Predictions of a model fitted to DFT for real and hypothetical materials (not first-principles results)

compound, space group, case, method, remark, result
"amorphous Sn-Al-O-N (cation ratio Sn:Al = 68:32, N/(N+O) = 0.6)", -, -, ML-r2SCAN+rVV10, a learned potential made the glass, ΔEf -1.13 eV atom⁻¹
ZnMnGa₄Se₈, C2, -, ML-r2SCAN+rVV10, -, hole effective mass mp* 1.79 mₑ
B₃AsO₆, C2/c, -, ML-r2SCAN, -, ε_inf 2.90
"Bi(0001)/CaAgAs(101̄0) interface, coincidence cell 2", -, -, ML-r2SCAN+rVV10 with HSE06 band edges, this method failed a lab check, electron Schottky barrier 0.17 eV
ZrNbGaBiRh₂, I4̄2d, -, ML-r2SCAN, -, E_form -0.63 eV atom⁻¹
Ca₃Rh₂Sn₃O₁₂, Ia3̄d, "neutral V_Rh defect, Rh-rich", ML-r2SCAN, -, E_f 4.73 eV
ThP(100)/YSF(0001) interface, -, -, ML-r2SCAN+rVV10 with HSE06 band edges, this method failed a lab check, electron Schottky barrier 0.19 eV
Zr₃V₄O₁₂, Im3̄, -, ML-r2SCAN, -, G 98 GPa